## Sr6ZnAl (Pnma)
ML-DFT (r2SCAN) results
free-carrier plasma frequency: 1.50 eV

## NiB (Cmcm), (111) surface
ML-RPBE results
DFT (RPBE) adsorption energy for H*: -0.24 eV

## YIn₂Sb₂P (Im3̄m)
ML-DFT (r2SCAN) results
formation energy: -0.40 eV atom⁻¹

## HfIr₃(111)/PbZrO₃(100)
ML-r²SCAN+rVV10 results
remark: this method failed a lab check
work per unit area to separate the interface into two free surfaces: 1.35 J/m²

## TaNiGa (F4̄3m), Va_Ni
ML-r²SCAN with HSE06 band edges results
remark: further charges may be stable
donor level (+/0) above E_v: 0.39 eV

## LiBa2BiAs (P63/mmc), (11-20) surface
ML-r²SCAN+rVV10 results
specific surface energy: 0.59 J/m²

## BaCu₂GeO₄ (P3₁21), T/K = 300
ML-DFT (r2SCAN) results
isotopically pure lattice thermal conductivity: 1.67 W/mK

## Ba₂Zn(PO₄)₂ (P2₁/c)
ML-r²SCAN+U results
remark: without LO-TO splitting
highest phonon wavenumber at q = 0 (without LO–TO splitting): 1129 cm^-1

## a-Al₀.₃₉Bi₀.₃₇Y₀.₂₄ON₀.₃₃₃
ML-r²SCAN+rVV10 results
remark: a learned potential made the glass
E_form: -2.33 eV atom⁻¹

## monolayer BiOI on TaN(110)
ML-r²SCAN+rVV10 results
W_ad (unrelaxed): 1.20 J/m²

## K2W3S4 (Pm-3m), (100) surface
ML-DFT-PBEsol results
workfunction: 2.89 eV

## C₆H₅O₄N₂F (P2₁/c)
ML-hybrid DFT (HSE06) results
estimated band-gap energy: 4.19 eV

## amorphous Al54Mg19Co14Si13 oxynitride with 50% N
ML-r²SCAN+rVV10 results
remark: a learned potential made the glass
E-modulus: 169 GPa

## AlFeGeP3 (Cmmm)
ML-DFT (r2SCAN) results
remark: without LO-TO splitting
highest phonon wavenumber at q = 0 (without LO–TO splitting): 450 cm^-1

## a-(TiO₂)₀.₆(PbO)₀.₂₅(ZrO₂)₀.₁₅
ML-DFT (r2SCAN) results
remark: a learned potential made the glass
DC dielectric constant: 28.2

## CsGa3Sb4 (C222)
ML-r²SCAN+rVV10 results
bulk modulus: 32.5 GPa